Surrogate-model predictions

## orthorhombic Na2PtO2(011) deposited on rhombohedral Al2O3(01-12)
estimated r²SCAN+rVV10 results
work of interfacial separation: 0.79 J m-2

## cubic ScS(100) deposited on tetragonal Mo2B(001)
estimated r²SCAN+rVV10 results
work of interfacial separation: 2.31 J m-2

## rhombohedral RbDyS2(10-11) deposited on tetragonal MgSiAs2(110)
estimated r²SCAN+rVV10 results
work of interfacial separation: 0.61 J m-2

## tetragonal Ti2N(110) deposited on cubic V(110)
estimated r²SCAN+rVV10 results
work of interfacial separation: 3.95 J m-2

## trigonal HfTe2(0001) deposited on hexagonal LiPd(10-11)
estimated r²SCAN+rVV10 results
work of interfacial separation: 1.15 J m-2

## Fm-3m Na2Te(111) on I-42m Cu2ZnSiTe4(110)
estimated r²SCAN+rVV10 results
work of interfacial separation: 0.43 J m-2

## orthorhombic SiSe2(110) deposited on orthorhombic BaZnOS(010)
estimated r²SCAN+rVV10 results
work of interfacial separation: 0.23 J m-2

## trigonal V6C5(0001) deposited on hexagonal ZrB2(10-11)
estimated r²SCAN+rVV10 results
work of interfacial separation: 4.19 J m-2

## I41/amd WB(001) on Fm-3m Ir2P(110)
estimated r²SCAN+rVV10 results
work of interfacial separation: 4.15 J m-2

## cubic ZnSe(110) deposited on tetragonal ScVO4(101)
estimated r²SCAN+rVV10 results
work of interfacial separation: 0.47 J m-2

## tetragonal Pt2Si(101) deposited on cubic VN(100)
estimated r²SCAN+rVV10 results
work of interfacial separation: 1.68 J m-2

## orthorhombic ZrTe5(010) deposited on trigonal CaMg2Bi2(0001)
estimated r²SCAN+rVV10 results
remark: this method failed a lab check: work of separation
work of interfacial separation: 0.38 J m-2